Ti2WRh9 in R3m by ML-DFT-r2SCAN -> plasma frequency 4.80 eV
Ca2La2Cd3In3P8 in Amm2 by ML-r2SCAN+rVV10 -> plasma frequency 2.16 eV
MgZrBi in F-43m by ML-DFT-r2SCAN -> plasma frequency 3.70 eV
Sc5Pd6Al in Immm by ML-DFT-r2SCAN -> plasma frequency 4.70 eV